Estimates for ideal, clean interfaces

* Pna21 MgSiN2(100) on Fm-3m NaF(100): surrogate r²SCAN+rVV10 work of separation 0.91 J/m²
* cubic CoGa(110) deposited on monoclinic TaSb$_{2}$(20$\bar{1}$): surrogate r²SCAN+rVV10 work of separation 1.67 J/m²